# Learned estimates of DFT results for possibly hypothetical materials

| Crystal | Method | n-type Schottky barrier [eV] |
|---|---|---|
| Cr(110) deposited on berlinite-structured GaPO4(01−12) | ML-r2SCAN+rVV10 with HSE06 band edges | 2.49 |
| Ni(001) deposited on scheelite-structured CaMoO4(112) | ML-r2SCAN+rVV10 with HSE06 band edges | 0.74 |
| Au(001) deposited on orthorhombic perovskite-structured LaInO3(100) | ML-r2SCAN+rVV10 with HSE06 band edges | 2.03 |
| Au(111) deposited on fluorite-structured SrF2(111) | ML-r2SCAN+rVV10 with HSE06 band edges | 4.55 |
| CuPd(110) deposited on B-type pentoxide-structured Nb2O5(100) | ML-r2SCAN+rVV10 with HSE06 band edges | 0.46 |
| Ag(001) on LiNbO3(11−20) (lithium niobate structure) | ML-r2SCAN+rVV10 with HSE06 band edges | 0.69 |
| Rh(111) deposited on scheelite-structured CaMoO4(001) | ML-r2SCAN+rVV10 with HSE06 band edges | 0.95 |
| Pd(111) deposited on HfO2(111) (baddeleyite type) | ML-r2SCAN+rVV10 with HSE06 band edges | 2.46 |